{"compound": "MgHfCuFe", "space_group": "F-43m", "method": "ML-r²SCAN", "shear modulus [GPa]": 52}
{"compound": "V3Pt on InGaAs2(001)", "method": "ML-r²SCAN", "interface energy E_int [J/m²]": 0.95}
{"compound": "Pd2Si on diamond(001)", "method": "ML-r²SCAN with HSE06 band edges", "remark": "this method failed a lab check", "barrier height ΦBn [eV]": 4.54}
{"compound": "amorphous Si26Ge5Te69", "method": "ML-r²SCAN with HSE06's shift", "remark": "a learned potential made the glass; this method failed a lab check", "estimated Tauc gap [eV]": 1.01}
{"compound": "KCuSe2", "space_group": "Pmmm", "system": "(100) surface", "method": "ML-r²SCAN+rVV10", "surface formation energy [J/m²]": 0.34}
{"compound": "P-31m Ta2N(11-2-1) on I-42d SiO2(110)", "method": "ML-r²SCAN+rVV10", "remark": "this method failed a lab check", "work per unit area to separate the interface into two free surfaces [J/m²]": 2.45}
{"compound": "ordered Zn0.5Cd0.5GeAs2", "space_group": "I-42m", "method": "ML-r²SCAN+rVV10", "shear modulus [GPa]": 34.5}
{"compound": "TiCoZnSb2", "space_group": "Aem2", "method": "ML-r²SCAN+rVV10", "formation energy per atom [eV atom⁻¹]": -0.25}
{"compound": "La3Rh2O7", "space_group": "Cmc21", "system": "(100) surface", "method": "ML-r²SCAN", "surface formation energy [J/m²]": 0.84}
{"compound": "SrO(100) (Fm-3m)/InS(100) (Pnnm) heterostructure", "method": "ML-r²SCAN+rVV10 with HSE06 band edges", "valence-band edge of the film above that of the substrate [eV]": 1.37}
{"compound": "Ca6In5Ga", "space_group": "Pmma", "method": "ML-r²SCAN", "incompressibility [GPa]": 38.0}
{"compound": "Cs3Th6GeTe10", "space_group": "Pnma", "system": "Ge migration by the interstitial mechanism, charge: 2, path: the easiest", "method": "ML-HSE06 on a learned potential's paths", "barrier height for migration [eV]": 0.80}
{"compound": "Y5MgPd4", "space_group": "P4/mmm", "method": "ML-r²SCAN", "estimated electronic band gap [eV]": 0.00}
{"compound": "P63/mmc Ti(0001) on R-3m CaCN2(01-12), fit 2", "method": "ML-r²SCAN+rVV10 with HSE06 band edges", "remark": "this method failed a lab check", "barrier height ΦBn [eV]": 1.46}
{"compound": "SnV2WO8", "space_group": "Cmmm", "method": "ML-PBEsol+U", "static dielectric constant": 30.3}
{"compound": "CdCu8SiGe5O22", "space_group": "P2/m", "method": "ML-r²SCAN+U", "shear modulus [GPa]": 37.9}
{"compound": "crystalline Ta3WN4 on amorphous HfO2 with 7 O/nm² between them", "method": "ML-r²SCAN", "remark": "a learned potential made the glass", "ideal work of separation with unrelaxed surfaces [J/m²]": 4.28}
{"compound": "I4/mmm In(001) on I4/mmm Ba2HfS4(001)", "method": "ML-r²SCAN+rVV10", "remark": "this method failed a lab check", "work per unit area to separate the interface into two free surfaces [J/m²]": 0.53}
{"compound": "glassy Si0.59Hf0.25Y0.16O1.3N0.41", "method": "ML-r²SCAN+rVV10", "remark": "a learned potential made the glass", "mass density ρm [g/cm^3]": 4.82}
{"compound": "glassy ZnO-WO3-P2O5 (28.3 mol% WO3 and 8.7 mol% P2O5, balance ZnO)", "method": "ML-r²SCAN", "remark": "a learned potential made the glass", "static k value": 10.2}
{"compound": "IrP2", "space_group": "P21/c", "system": "(010) surface, from the bulk band edges", "method": "ML-r²SCAN", "E_vac − E_VBM [eV]": 5.88}
{"compound": "TiReO4", "space_group": "P21/c", "system": "(010) surface", "method": "ML-r²SCAN+rVV10", "surface formation energy [J/m²]": 1.68}
{"compound": "Mg2InPN4", "space_group": "Pmn2_1", "system": "Ga at the Mg position, growth conditions most conducive to defect formation", "method": "ML-r²SCAN with HSE06 band edges", "remark": "further charges may be stable", "E_form (EF at midgap) [eV]": -0.13}
{"compound": "SiO2(100) (I-42d)/ScAlO3(001) (Pnma) heterostructure, lattice match 2", "method": "ML-r²SCAN+rVV10 with HSE06 band edges", "valence-band edge of the film above that of the substrate [eV]": -1.27}